Sc2CeRu [Fm-3m] / ML-r2SCAN meta-GGA / imaginary dielectric function ε2 (interband only) at 1.25 eV 28
Co3RhV8 [C2/m] / ML-r²SCAN+rVV10 / imaginary dielectric function ε2 (interband only) at 1.25 eV 48
Mn7AlCo7Pd8Au3 [P-1] / ML-r2SCAN meta-GGA / imaginary dielectric function ε2 (interband only) at 1.25 eV 27
V4Re5Cr [P4/mmm] / ML-r2SCAN meta-GGA / imaginary dielectric function ε2 (interband only) at 1.25 eV 39
Ti4CuSi7 [Cmce] / ML-r2SCAN meta-GGA / imaginary dielectric function ε2 (interband only) at 1.25 eV 29
Pt5SbSi [P4/mmm] / ML-r2SCAN meta-GGA / imaginary dielectric function ε2 (interband only) at 1.25 eV 28
La2Co3IrAs4 [P-4m2] / ML-r2SCAN meta-GGA / imaginary dielectric function ε2 (interband only) at 1.25 eV 23
Mo2Rh9Cu [P63/mmc] / ML-r2SCAN meta-GGA / imaginary dielectric function ε2 (interband only) at 1.25 eV 68
Ca2HfGa2 [I4/mmm] / ML-r2SCAN meta-GGA / imaginary dielectric function ε2 (interband only) at 1.25 eV 22
SrCaLa2Mn4Au2 [P-4m2] / ML-r2SCAN meta-GGA / imaginary dielectric function ε2 (interband only) at 1.25 eV 27
Sc6CoCuSiP3 [F-43m] / ML-r2SCAN meta-GGA / imaginary dielectric function ε2 (interband only) at 1.25 eV 19
Sr2IrCu3 [P63/mmc] / ML-r2SCAN meta-GGA / imaginary dielectric function ε2 (interband only) at 1.25 eV 25
Co2Ru3Ir3 [Pm] / ML-r2SCAN meta-GGA / imaginary dielectric function ε2 (interband only) at 1.25 eV 63
ScCoNi2Sn2 [P3m1] / ML-r2SCAN meta-GGA / imaginary dielectric function ε2 (interband only) at 1.25 eV 25
Sr2PtOs2 [Cmcm] / ML-r2SCAN meta-GGA / imaginary dielectric function ε2 (interband only) at 1.25 eV 14
La4Pd3Ag [R-3m] / ML-r2SCAN meta-GGA / imaginary dielectric function ε2 (interband only) at 1.25 eV 11
Cu2GeS4 [Imma] / ML-r2SCAN meta-GGA / imaginary dielectric function ε2 (interband only) at 1.25 eV 8
Na2Mg3Pb2 [P42/mcm] / ML-r2SCAN meta-GGA / imaginary dielectric function ε2 (interband only) at 1.25 eV 13
Sc6SnAs2Se3 [C2/m] / ML-r2SCAN meta-GGA / imaginary dielectric function ε2 (interband only) at 1.25 eV 9
Pb3GaS4 [I4/mmm] / ML-r²SCAN+rVV10 / imaginary dielectric function ε2 (interband only) at 1.25 eV 4.4
Ca16Fe8Cu7NiSn16 [I4/mmm] / ML-r2SCAN meta-GGA / imaginary dielectric function ε2 (interband only) at 1.25 eV 22
Ir2TaGa [Fm-3m] / ML-r2SCAN meta-GGA / imaginary dielectric function ε2 (interband only) at 1.25 eV 15
Sc3Se2 [P-3m1] / ML-r²SCAN+rVV10 / imaginary dielectric function ε2 (interband only) at 1.25 eV 21
CaInSb [C2/m] / ML-r2SCAN meta-GGA / imaginary dielectric function ε2 (interband only) at 1.25 eV 9